Estimated by a model fitted to DFT

1. hexagonal GaN, Fe_Ga-Hf_Ga pair: estimated HSE06 (remark: shallow levels aren't counted) transition level above valence band (+1/0) 2.14 eV
2. beta-Ga2O3 [C2/m], complex of substitutional Li on the Ga sublattice and a C_i interstitial: estimated HSE06 (remark: shallow levels aren't counted) thermodynamic +1/0 level above the valence band 1.37 eV
3. rutile SnO2, Br_O-Nb_Sn pair: ML-predicted HSE06 (remark: shallow levels aren't counted) ε(+4/+2) referenced to the valence band edge 0.04 eV
4. 4H-SiC, tin on the silicon site next to a V_Si vacancy: surrogate HSE06 (remark: shallow levels aren't counted) transition level above valence band (+1/0) 0.04 eV